Predictions of a model fitted to DFT for real and hypothetical materials (not calculations).

Compound, Space group, Functional, Remark, Result
Li₃Y₁₂Zn₈Si, Pm, ML-r2SCAN meta-GGA, -, interband imaginary permittivity ε″ at 3 eV 11
La₅PtSn, P4/mmm, ML-r2SCAN meta-GGA, -, reflectance at the local minimum of the reflection spectrum 46 %
Ag₂RuF₆, P4/mnc, ML-r2SCAN shifted to the HSE06 gap, -, refractive index at 589 nm (E ⊥ c) 1.8
Rb₅Se₆IBr₆F₄, P1̄, ML-r2SCAN meta-GGA, -, r2SCAN gap without SOC 1.7 eV
Rb₂ZnSi₃O₈, P2₁, ML-r2SCAN meta-GGA, -, "m*_DOS,h 13 m_e"
CsFe₃TeH₆SeO₁₄, Cmc2₁, ML-r2SCAN+U and HSE06, -, maximum IR mode intensity 3598 km/mol
La₂Ag₃GaAl₄, P4̄m2, ML-r2SCAN meta-GGA, -, volume per atom 21 A^3/atom
PrY₂O₄Cl, P4/mmm, ML-r2SCAN meta-GGA, -, binding energy of the hole polaron 244 meV
Y₂RuPt₃Ga₄, P4̄m2, ML-r2SCAN meta-GGA, -, hydrostatic bulk modulus 141 GPa
Zr₀.₉₉La₀.₀₁O₁.₄₅₁N₀.₃₆₃ glass, -, ML-r2SCAN with HSE06's shift, a learned potential made the glass; this method failed a lab check, n(633 nm) 2.37
Lu₂NiO₄, Cccm, ML-r2SCAN+U, -, C13 100 GPa
Sc2Ir5AlB2, P4/mbm, ML-r2SCAN meta-GGA, -, Poisson's ratio 0.27